Surrogate-model predictions

Formula; Functional; Remark; Work of separation [J m-2]
film of Ga(010) on Zr-terminated SrZrO₃(101) (orthorhombic perovskite type); ML-r2SCAN+rVV10; this method failed a lab check: a work of adhesion's change between two substrates; 0.81
Nb₂Se(001) grown on P₂O₅(100); ML-r2SCAN+rVV10; this method failed a lab check: work of separation; 0.58
film of Pt(001) on Ta-terminated TaN(0001) (tungsten carbide structure); ML-r2SCAN+rVV10; this method has passed no lab check, and failed one on pairs that react; 6.88
Mo₂N(001) grown on Pd(111); ML-r2SCAN+rVV10; -; 3.86
film of Ti(0001) on BeAl₂O₄(101) (olivine type); ML-r2SCAN+rVV10; this method failed a lab check: a work of adhesion's change between two substrates; 2.62
film of Y(0001) on Sr-terminated SrHfO₃(101) (orthorhombic perovskite type); ML-r2SCAN+rVV10; this method failed a lab check: a work of adhesion's change between two substrates; 1.4
C2/c LiTa3O8(110) on Fd-3m C(110); ML-r2SCAN+rVV10; -; 1.12
In(001) grown on Mo₃B₂(110); ML-r2SCAN+rVV10; -; 2.96
TiSe(10-10) grown on LaPb₃(100); ML-r2SCAN+rVV10; -; 1.04
Fm-3m LiBr(110) on Cc Ga2Se3(010); ML-r2SCAN+rVV10; -; 0.63
I4/m Ta4N5(100) on I41md NbAs(001); ML-r2SCAN+rVV10; -; 3.84
PaAs₂(001) grown on BaPd(010); ML-r2SCAN+rVV10; -; 0.97